Machine-learning estimates for real and hypothetical materials.

When Rb₂Hg₂Te₂S (C2/m) is calculated with ML-hybrid DFT (HSE06), the estimated Eg is 1.23 eV.
We ran ML-DFT (r2SCAN) on crystalline BiZr on amorphous ZrO2 with 7 O/nm² between them (remark: a learned potential made the glass; this method failed a lab check) and found that its effective metal work function is 3.84 eV.
We ran ML-r2SCAN+rVV10 with HSE06 band edges on a Si-on-Al antisite (Si_Al) in SrAl₂Si₃GeS₁₂ (P4/mcc) (in the growth regime where the defect forms most readily) (remark: further charges may be stable) and found that its ΔHf (EF = E_VBM + Eg/2) is 0.47 eV.
We ran ML-r2SCAN+rVV10 on Y₃ScRh₂ (C2/m) and found that its ΔHf is -0.63 eV per atom.
We ran ML-RPBE on the (202̄1) facet of La₃Si (P6₃/mmc) and found that its adsorption energy of atomic hydrogen at the GGA-RPBE level is -0.79 eV.
We ran ML-DFT (r2SCAN) on a MoAl₅/6H-SiC (0001̄) Schottky junction and found that its interfacial energy γ is 1.72 J/m2.
When La₂NbIn₂O₇ (C2/c) is calculated with ML-DFT (r2SCAN), the shear modulus G is 41.5 GPa.
We ran ML-r2SCAN+rVV10 with HSE06 band edges on P4/mmm MnIr(110) on P213 RuSi(110) (remark: this method failed a lab check) and found that its φBn is 0.43 eV.
When melt-quenched amorphous Al–Zr–Nb–O (28 at.% Al, 8.7 at.% Zr, 1.1 at.% Nb and 62.2 at.% O) is calculated with ML-DFT (r2SCAN) (remark: a learned potential made the glass), the ε(0) is 12.4.
When Tb₁₅Zn₆AgPdAu₇ (Amm2) is calculated with ML-DFT (r2SCAN) (remark: 4f levels left out), the estimated Eg is 0.00 eV.
When a film of W₃Ti on a-HfO₂, interfacial oxygen 2 nm⁻² is calculated with ML-DFT (r2SCAN) (remark: a learned potential made the glass; this method failed a lab check), the effective metal work function is 3.90 eV.
We ran an ML model of the study of a defect (r2SCAN, against HSE06's band edges) on a S interstitial (Sᵢ) in Al₂SiO₅ (P1̄) (remark: further charges may be stable) and found that its defect formation energy for a midgap Fermi level, minimized over the allowed atomic chemical potentials is 7.50 eV.